Output of a DFT surrogate for known or invented materials (not simulated directly):

Within ML-r2SCAN+rVV10, a Tl(0001)/LaAlO3(11−20) stack (remark: this method failed a lab check) is found to have a work of interfacial separation per unit area of 0.5 J m⁻².
An interstitial H atom (H_i) in rhombohedral AgLuO2 (No. 166) was studied in ML-HSE06 (remark: further charges may be stable), where its charge-state transition level (+1/0) referenced to the VBM equals 2.4 eV.